Estimates for ideal, clean interfaces

cubic YbHg (110) on a cubic Cu₃VS₄ (110) substrate was studied in surrogate r²SCAN+rVV10 (remark: this method failed a lab check: work of separation), where its work of separation (WoS) equals 1.77 J m⁻².
cubic LuMg (100) on a rhombohedral RbLaO₂ (0001) substrate was studied in surrogate r²SCAN+rVV10 (remark: this method failed a lab check: work of separation), where its work of separation (WoS) equals 0.21 J m⁻².
Within surrogate r²SCAN+rVV10, Fd-3m ZrMo2(110) on P-3m1 TiSe2(0001) is found to have a work of separation (WoS) of 2.43 J m⁻².
tetragonal V₃B₂ (100) on a trigonal tantalum hemicarbide (101̄0) substrate was studied in surrogate r²SCAN+rVV10, where its work of separation (WoS) equals 5.81 J m⁻².
Within surrogate r²SCAN+rVV10, I4/mcm Cr5B3(001) on Fm-3m Co2FeSi(100) is found to have a work of separation (WoS) of 6.74 J m⁻².
cubic gallium phosphide (110) on a cubic tin telluride (110) substrate was studied in surrogate r²SCAN+rVV10, where its work of separation (WoS) equals 0.45 J m⁻².
Within surrogate r²SCAN+rVV10, tetragonal bismuth oxyiodide (001) on a cubic indium antimonide (100) substrate is found to have a work of separation (WoS) of 0.24 J m⁻².
P63/mmc Ru(0001) on P63/mcm Zr5Al3C(0001) was studied in surrogate r²SCAN+rVV10, where its work of separation (WoS) equals 4.68 J m⁻².